Approximate values: calculated results with some random noise added.

For LaScO3/BaHf0.75Ge0.25O3 on BaHf0.75Ge0.25O3(001) (remark: this method failed a lab check: barrier for electrons), approximate dielectric-dependent hybrid + spin-orbit coupling gives the electron barrier from the first layer into the second as -0.8 eV.
Result for P diffusing interstitially in silicon dioxide (#154, α-quartz, q = +1) (remark: The lowest form's or the saddle's largest moves, in the smaller cell and then in HSE06, add up to over 0.8 Å, so HSE06's value is less sure), approximate r²SCAN level, migration barrier (along [0 0 1]): 0.7 eV.
With approximate HSE, the segregation energy (from the interior of GaN) for Ga- or In-site Sn at the In0.25Ga0.75N-on-GaN(0001) interface (2.85×10¹⁴ atoms/cm²) is -0.26 eV.
Property: migration barrier (within the (0 0 1) plane); system: Mn diffusing interstitially in boron nitride (#194, hexagonal, q = +2, unpaired electrons: 5); approximate r²SCAN value: about 0.73 eV.
If you need the electron barrier from the lower sheet into the upper for PtSTe on ZrSSe (remark: unreliable, as it has next to no gap), approximate r2SCAN+rVV10 with HSE06 band edges gives about 1.0 eV.
This section concerns the F-43m SiGe(110)/P21/c NdS2(100) heterojunction (remark: 4f levels left out), whose valence offset (film less substrate) in approximate r2SCAN+rVV10 with HSE06 band edges is 1.2 eV.
Approximate r²SCAN | a crystalline Pt3Ag/a-ZrO2 gate stack, interfacial oxygen 2 nm⁻² (remark: a learned potential made the glass) | unrelaxed work of separation | 1.74 J/m²
For Au on a lattice site adjacent to a Si self-interstitial in diamond cubic silicon (#227) (remark: Au_Si–Si_i(+1) has rearranged away from the named sites), the approximate r²SCAN transition level above valence band (+1/-1) is about 0.99 eV.
Here the binding energy (positive if they attract) (v_Ge(0) + F_i(+1) → v_Ge–F_i(+1)) for a Ge vacancy adjacent to a F interstitial in zinc-blende Si0.5Ge0.5 (#216, alloy with ordered site occupancy) (remark: v_Ge–F_i(+1) can rearrange into a lower defect; v_Ge–F_i can rearrange into a lower defect; v_Ge(0) can rearrange into a lower defect; F_i(+1) can rearrange into a lower defect; F_i can rearrange into a lower defect) is given by approximate r²SCAN as about 2.0 eV.
For Co diffusing interstitially in beryllia (#186, wurtzite, q = +1, unpaired electrons: 2), the migration barrier (within the (0 0 1) plane) expected from approximate HSE is about 1.13 eV.
With exchange and correlation described by approximate r²SCAN, the upper bound on the migration barrier (in all three dimensions) for Ni diffusing interstitially in ordered In0.5Ga0.5As (#115, ordered zinc-blende, q = +1, unpaired electrons: 1) (remark: The search reached its limit of time before it had tried every likely hop, so a lower path is likelier than usual) is 0.4 eV.
For Be replacing B adjacent to a B vacancy in hexagonal boron nitride (remark: Be_B–v_B(0) can rearrange into a lower defect; Be_B–v_B(0) has rearranged away from the named sites; Be_B–v_B can rearrange into a lower defect), we find the approximate HSE transition level below conduction band (0/-1) to be 3.5 eV.
Method: approximate r²SCAN; property: partition energy (inside GaAs less inside Ge); structure: Na (interstitial) at the boundary between the GaAs layer and the underlying Ge(110) (1.46×10¹⁴ atoms/cm²); value: -0.03 eV.
[approximate r²SCAN] The segregation energy (from the interior of Si) for the Br interstitial at the interface between Ge and the Si(110) substrate (0.8×10¹⁴ atoms/cm²) (remark: another sort of site lies lower) is about -0.3 eV.
At the approximate HSE level, the metastable transition level below conduction band (-1/-2) for C on O's site next to N on O's site in monoclinic HfO2 (P21/c) (remark: a level of C_O–N_O may be missing) is 1.67 eV.
